Within ML-r2SCAN, the Li impurity in Ru at T = 550 K is found to have a GB segregation free energy of -0.5 eV.
single-layer platinum ditelluride contacted by lead(110) was studied in ML-r²SCAN+rVV10 with HSE06 band edges (remark: this method failed a lab check), where its Φ_Bn equals 0.6 eV.
Within ML-LDA, the (100) surface of Mg2RuIrIn2 (space group P42/nnm) is found to have an E_surf of 1.4 J m⁻².
strontium tungstate (001) [I4₁/a] grown on cadmium sulfide (100) [F4̄3m] was studied in ML-r²SCAN+rVV10 (remark: this method failed a lab check), where its work of interfacial separation equals 0.7 J m⁻².
Within ML-r2SCAN, YbPS₄ (space group I4₁/acd, #142) is found to have a static k value of 12.
The (111) facet of Ta₂CuRe intermetallic (space group Fm3̄m, #225) was studied in ML-r2SCAN, where its E_surf equals 2.7 J m⁻².
Within ML-r²SCAN+rVV10 with HSE06 band edges, P63/mmc WS2(0001) on P21/m PbTi3O7(100), fit 3 is found to have a barrier height for holes going from WS₂ to PbTi₃O₇ of 0.4 eV.
Within ML-r²SCAN+rVV10 with HSE06 band edges, neodymium oxide (011̄1) [P3̄m1]/molybdenum ditelluride (0001) [P6₃/mmc], fit 2 (remark: 4f levels left out) is found to have a barrier height for holes going from Nd₂O₃ to MoTe₂ of -1.3 eV.
P63mc MgTe(10-10) on C2/c Y2SiS5(10-1) was studied in ML-r²SCAN+rVV10 with HSE06 band edges, where its barrier height for holes going from MgTe to Y₂SiS₅ equals 1.1 eV.
amorphous GeSbSe (atomic ratio Ge:Sb:Se = 18:13:69) was studied in ML-r²SCAN+rVV10 (remark: a learned potential made the glass), where its E equals 15 GPa.
Within ML-r²SCAN+rVV10, Th5Te8 (space group R-3m) is found to have an estimated band-gap energy of 0.0 eV.
Within ML-r2SCAN, a zirconium nitride/zinc selenide (001) stack is found to have an areal energy density of the interface of 0.8 J m⁻².
Within ML-r²SCAN+rVV10, Ba₂Bi₂O₅(101̄) [P2₁/c] grown on yttrium oxyfluoride (011̄2) [R3̄m] (remark: this method failed a lab check) is found to have a work of interfacial separation of 0.6 J m⁻².
Within ML-DD-RSH-CAM, an iridium-on-copper substitution (Ir_Cu) in vanadium copper oxide VCuO₂ (space group P2₁/m, #11) (remark: further charges may be stable) is found to have a (+/0) donor level above the valence band of 1.3 eV.
Hf3Si2 on GaN(0001) was studied in ML-r²SCAN with HSE06 band edges (remark: this method failed a lab check), where its Φ_Bn equals 0.4 eV.
the palladium germanide Pd₃Ge₂ (space group I4/mmm, #139) was studied in ML-r2SCAN, where its G equals 33 GPa.